Surrogate-model predictions

- film of Al₃Sc(111) on fluorite-structured ThO₂(110): surrogate r2SCAN+rVV10 (remark: this method failed a lab check: a work of adhesion's change between two substrates) work of separation 1 J/m²
- PdHg(111) [P4/mmm]/ZrGe(001) [Pnma]: surrogate r2SCAN+rVV10 work of separation 2.5 J/m²
- HfRu(110) [Pm3̄m]/TaSi₂(101̄0) [P6₄22]: surrogate r2SCAN+rVV10 work of separation 4.5 J/m²
- Mo₃Te₄(011̄2) [R3̄]/MoSi₂(001) [I4/mmm]: surrogate r2SCAN+rVV10 work of separation 0.9 J/m²
- CaSb₂O₆(112̄0) [P3̄1m]/Ca₂Ge(100) [Pnma]: surrogate r2SCAN+rVV10 work of separation 2.1 J/m²
- Cu₃VS₄(100) [P4̄3m]/CaGeN₂(001) [I4̄2d]: surrogate r2SCAN+rVV10 work of separation 1.2 J/m²
- TiAl(101) [P4/mmm]/ThRh₃(111) [Pm3̄m]: surrogate r2SCAN+rVV10 work of separation 4.5 J/m²
- Pm-3n V3Ge(110) on Fm-3m NiSi2(111): surrogate r2SCAN+rVV10 work of separation 4.5 J/m²
- Li(110) on VC(110) (rock salt structure): surrogate r2SCAN+rVV10 (remark: this method has passed no lab check, and failed one on pairs that react) work of separation 2.9 J/m²
- I41/amd WB(001) on R-3m BaTiF6(11-20): surrogate r2SCAN+rVV10 (remark: this method failed a lab check: work of separation) work of separation 0.5 J/m²
- Er₂O₂Se(0001) [P3̄m1]/ZrO₂(101) [P4₂/nmc]: surrogate r2SCAN+rVV10 work of separation 2.3 J/m²
- I4/mmm La2O2Te(101) on R-3m NaHoS2(0001): surrogate r2SCAN+rVV10 work of separation 1.3 J/m²
- Ti₃B₄(001) [Immm]/Be(101̄1) [P6₃/mmc]: surrogate r2SCAN+rVV10 work of separation 3.2 J/m²
- Co(0001) [P6₃/mmc]/LaSn₃(110) [Pm3̄m]: surrogate r2SCAN+rVV10 work of separation 2.3 J/m²
- NdRhO₃(100) [Pnma]/Ga₂Te₅(101) [I4/m]: surrogate r2SCAN+rVV10 work of separation 1.2 J/m²
- Pm-3m MgPd(111) on Cmcm Hf3AlN(001): surrogate r2SCAN+rVV10 work of separation 3.2 J/m²
- FeAl₃Si₂(001) [Pbcn]/TbAs(100) [Fm3̄m]: surrogate r2SCAN+rVV10 work of separation 1.9 J/m²
- CoB(110) [Pnma]/CaZrO₃(010) [Pnma]: surrogate r2SCAN+rVV10 (remark: this method failed a lab check: work of separation) work of separation 2.2 J/m²
- Ru(0001) [P6₃/mmc]/Ni₃C(101̄4) [R3̄c]: surrogate r2SCAN+rVV10 work of separation 4.3 J/m²
- Sn(100) [I4₁/amd]/AuSn(101̄1) [P6₃/mmc]: surrogate r2SCAN+rVV10 work of separation 1.3 J/m²
- FePt(001) [P4/mmm]/NdCd(100) [Pm3̄m]: surrogate r2SCAN+rVV10 work of separation 4.4 J/m²
- TiSi(001) [Pnma]/PbTi₃O₇(001) [P2₁/m]: surrogate r2SCAN+rVV10 (remark: this method failed a lab check: work of separation) work of separation 1.9 J/m²
- SrCaSi(100) [Pnma]/MgTe(101̄0) [P6₃mc]: surrogate r2SCAN+rVV10 work of separation 0.9 J/m²
- Pnnm Zr2Se(010) on R-3m PtCoO2(0001): surrogate r2SCAN+rVV10 work of separation 5.9 J/m²